Properties predicted by machine learning for possibly hypothetical materials

ML-r2SCAN+rVV10 with HSE06 band edges run on monolayer α-In2Se3 (tetrahedral In down) on In(001) (remark: this method failed a lab check) finished: E_c − E_F at the interface = 0.15 eV
ML-r2SCAN with HSE06's shift run on amorphous TaLuOx (Ta:Lu = 88:12) (remark: a learned potential made the glass; this method failed a lab check) finished: predicted Tauc gap = 4.70 eV
ML-r2SCAN with HSE06's shift run on amorphous Ti0.57Zn0.32Si0.11Ox (remark: a learned potential made the glass; this method failed a lab check) finished: predicted Tauc gap = 4.14 eV
ML-r2SCAN+rVV10, from the Fermi surface run on Bi14Ni2Sc5Sb2 (Pm-3m) finished: average plasma frequency = 3.84 eV
ML-r2SCAN with HSE06 band edges run on WNi4/3C-SiC(110) contact (remark: this method failed a lab check) finished: E_c − E_F at the interface = 0.67 eV
ML-DFT-r2SCAN run on Au2Rh4NiFe (P4/mmm) finished: intraband plasma frequency = 5.11 eV
ML-DFT-r2SCAN run on NiLaH3(131) surface (Cmcm) finished: work function Φ = 2.85 eV
ML-DFT-r2SCAN run on Na2PO3Br (P212121) finished: E_form = -2.22 eV atom⁻¹
ML-DFT-HSE06 run on amorphous Sr0.49Ta0.34Si0.17Ox (remark: a learned potential made the glass) finished: predicted band gap including tail states = 5.08 eV
ML-DFT-r2SCAN run on Al5Ca3(100) surface (Cmcm) finished: work function Φ = 3.34 eV
ML-r2SCAN, quasi-harmonic to first order run on AlCoMn (I4mm) finished: r2SCAN-calculated average linear thermal expansivity at room temperature = 10.8 10⁻⁶/K
ML-DFT-r2SCAN run on amorphous titanium silicon zirconium germanium oxide (Si/(Ti+Si+Zr+Ge) = 0.28, Zr/(Ti+Si+Zr+Ge) = 0.23, Ge/(Ti+Si+Zr+Ge) = 0.07) (remark: a learned potential made the glass) finished: static dielectric constant = 14.5